Task: estimate the ML-r2SCAN+rVV10 result for amorphous Ta56Al22Sb22 oxide (remark: a learned potential made the glass).
Answer: Young's modulus 96 GPa

Q: What does ML-r²SCAN give for calcium ferrite-type strontium samarium oxide?
A: The electronic permittivity is 4.0.

Task: estimate the ML-r²SCAN result for GdMg7In2Ag2 [P-3m1].
Answer: shear modulus 28 GPa

Q: What does ML-r²SCAN give for Zn2O(TeO3) [P213] (temperature: 300)?
A: The mean lattice thermal conductivity with one isotope of each element at 300 K by the Boltzmann equation in r2SCAN is 1.3 W/(m K).